Rough figures, taken from calculations and perturbed at random

Calculations on the complex formed by a N interstitial and a H interstitial in monoclinic hafnium(IV) oxide with approximate HSE (remark: H_i–N_i can rearrange into a lower defect) yield a transition level above valence band (+3/+2) of 1.5 eV.

With approximate HSE, we obtain for the complex formed by a F interstitial and a Ca dopant on a Ga site in gallium mononitride (remark: Ca_Ga–F_i(0) can rearrange into a lower defect; Ca_Ga–F_i can rearrange into a lower defect) a transition level above valence band (0/-1) of 1.05 eV.